Machine-learning estimates, not calculations

ML-HSE06 predicts that the Ag_Zn-Te_O pair in wurtzite ZnO [P63mc] has a binding energy for E_F pinned at the conduction band's bottom of 0.33 eV. ML-HSE06 predicts that a complex of a Sc atom occupying an Al site and a W atom occupying an Al site in α-Al2O3 has a binding energy associated with Sc_Al(0) + W_Al(0) → Sc_Al–W_Al(0) of 0.26 eV. ML-HSE06 predicts that Re migration by the vacancy mechanism in ZrO2 [P21/c] (monoclinic, on Zr's site, paired with a vacancy of Zr, charge -1) has an energy barrier for diffusion (excluding formation) of 3.38 eV. ML-predicted HSE06 predicts that Nb on Zn's site next to a vacancy of Zn in crystalline InGaZnO4, with Ga and Zn ordered in rows (remark: shallow levels aren't counted) has a transition level above valence band (+1/0) of 2.89 eV. ML-estimated HSE06 gives a nearest-neighbor pair of oxygen substituting for carbon and chromium substituting for silicon in 4H-SiC a charge-neutral pair binding energy of 2.08 eV. estimated HSE06 gives the nearest-neighbour configuration of the Mn-on-Al substitution and the W-on-Al substitution in wurtzite AlN a binding energy (attraction positive) for Mn_Al(0) + W_Al(+2) → Mn_Al–W_Al(+2) of 0.93 eV. ML-estimated HSE06 gives the Y-on-Zr substitution and O at an interstitial site side by side in Hf0.5Zr0.5O2 in hafnia's polar orthorhombic form, with Hf and Zr in alternate (001) planes an energy lowering upon pairing, Y_Zr(-1) + O_i(+2) → Y_Zr–O_i(+1) of 0.69 eV. surrogate HSE06 gives the F_O-Li_Hf complex in monoclinic HfO2 [P21/c] a binding energy for E_F pinned at the host's own trapped hole's level of 0.2 eV.